Estimates for ideal, clean interfaces

We ran ML-predicted r2SCAN+rVV10 on BaHI(001) deposited on AlF3(10-14) and found that its work of separation is 0.42 J/m². We ran ML-predicted r2SCAN+rVV10 on Ti(0001) deposited on Rh(110) and found that its work of separation is 6.2 J/m². When C2/m In2Ge2O7(110) on P42/mnm MgF2(100) is calculated with ML-predicted r2SCAN+rVV10, the work of separation is 0.79 J/m². When SrSn(010) deposited on B(10-11) is calculated with ML-predicted r2SCAN+rVV10 (remark: this method failed a lab check: work of separation), the work of separation is 1.71 J/m². When Fm-3m Cu(100) on Cmmm Ta5B6(010) is calculated with ML-predicted r2SCAN+rVV10, the work of separation is 4.76 J/m². When CoPt(101) deposited on tetragonal GeO2(101) is calculated with ML-predicted r2SCAN+rVV10 (remark: this method failed a lab check: work of separation), the work of separation is 1.92 J/m². When Nb4O5(201) deposited on V3Ge(111) is calculated with ML-predicted r2SCAN+rVV10, the work of separation is 3.08 J/m². We ran ML-predicted r2SCAN+rVV10 on P4132 Mo3Al2C(110) on Pm-3m SrTiO3(110) (remark: this method failed a lab check: work of separation) and found that its work of separation is 1.86 J/m². We ran ML-predicted r2SCAN+rVV10 on HfC(100) deposited on MgSiAs2(110) (remark: this method failed a lab check: work of separation) and found that its work of separation is 1.4 J/m². When AgScO2(01-12) deposited on SrSe(100) is calculated with ML-predicted r2SCAN+rVV10, the work of separation is 0.72 J/m². When the anti-CdI2-structured Nb2C(01−12)–Re(0001) interface is calculated with ML-predicted r2SCAN+rVV10 (remark: this method has passed no lab check, and failed one on pairs that react), the work of separation is 4.08 J/m². We ran ML-predicted r2SCAN+rVV10 on tetragonal PbTiO3(100) deposited on AgLaOS(102) and found that its work of separation is 1.56 J/m². When ZrTe2(0001) deposited on TaNi2(110) is calculated with ML-predicted r2SCAN+rVV10, the work of separation is 1.57 J/m². We ran ML-predicted r2SCAN+rVV10 on HfH2(101) deposited on Co2AlSi2(11-20) and found that its work of separation is 2.52 J/m². We ran ML-predicted r2SCAN+rVV10 on NdCd(100) deposited on SrCu2O2(101) (remark: this method failed a lab check: work of separation) and found that its work of separation is 1.99 J/m². We ran ML-predicted r2SCAN+rVV10 on HfN(100) deposited on Mg(10-10) and found that its work of separation is 1.54 J/m². When Sn(110) deposited on hexagonal Co(0001) is calculated with ML-predicted r2SCAN+rVV10, the work of separation is 2.63 J/m². When Cr2AlC(0001) deposited on CsF(100) is calculated with ML-predicted r2SCAN+rVV10 (remark: this method failed a lab check: work of separation), the work of separation is 0.44 J/m². We ran ML-predicted r2SCAN+rVV10 on TbHg(111) deposited on rhombohedral LaAlO3(0001) (remark: this method failed a lab check: work of separation) and found that its work of separation is 1.6 J/m². We ran ML-predicted r2SCAN+rVV10 on Fm-3m Rh(110) on C2/m Zn2V2O7(110) (remark: this method failed a lab check: work of separation) and found that its work of separation is 1.53 J/m². When ZrSi(010) deposited on SmRh(110) is calculated with ML-predicted r2SCAN+rVV10, the work of separation is 2.87 J/m². We ran ML-predicted r2SCAN+rVV10 on V3S(100) deposited on InTe(110) and found that its work of separation is 2.1 J/m². When VN(100) deposited on Cu2ZnSnSe4(100) is calculated with ML-predicted r2SCAN+rVV10 (remark: this method failed a lab check: work of separation), the work of separation is 0.8 J/m². When HfB2(11-20) deposited on NdS2(100) is calculated with ML-predicted r2SCAN+rVV10 (remark: this method failed a lab check: work of separation), the work of separation is 1.78 J/m².